Task: estimate the ML-r2SCAN meta-GGA result for amorphous 35.9Bi$_{2}$O$_{3}$-39.4SiO$_{2}$-19.7ZrO$_{2}$-4.9Ta$_{2}$O$_{5}$ (mol%) (remark: a learned potential made the glass).
Answer: static dielectric constant 19.0

Task: estimate the ML-r2SCAN meta-GGA result for a-Ge$_{26}$Si$_{27}$Te$_{47}$ (remark: a learned potential made the glass).
Answer: static dielectric constant 17.3

Task: estimate the ML-r2SCAN meta-GGA result for a-Si$_{0.66}$La$_{0.34}$O$_{1.286}$N$_{0.363}$ (remark: a learned potential made the glass).
Answer: static dielectric constant 12.3

Q: What does ML-r2SCAN meta-GGA give for amorphous 92.3Nb$_{2}$O$_{5}$-7.7ZrO$_{2}$ (mol%) (remark: a learned potential made the glass)?
A: The static dielectric constant is 24.5.

Q: What does ML-r2SCAN meta-GGA give for amorphous Pb42S30Ga21B7 oxide (remark: a learned potential made the glass)?
A: The static dielectric constant is 12.9.

Task: estimate the ML-r2SCAN meta-GGA result for a-Si$_{0.88}$Al$_{0.08}$B$_{0.04}$O$_{1.225}$N$_{0.476}$ (remark: a learned potential made the glass).
Answer: static dielectric constant 5.16

Task: estimate the ML-r2SCAN meta-GGA result for amorphous Ag68Zr32 oxide (remark: a learned potential made the glass).
Answer: static dielectric constant 19.7

Task: estimate the ML-r2SCAN meta-GGA result for a-Sn$_{38}$Ta$_{14}$Te$_{48}$ (remark: a learned potential made the glass).
Answer: static dielectric constant 31.6